Surrogate-model predictions

MgO, interstitial Br carrying total charge +3, rock-salt by ML-predicted HSE06 -> activation energy for migration 2.4 eV
GaN, interstitial Zr atom with charge +2, wurtzite by estimated r2SCAN -> kinetic barrier to long-range diffusion 1.77 eV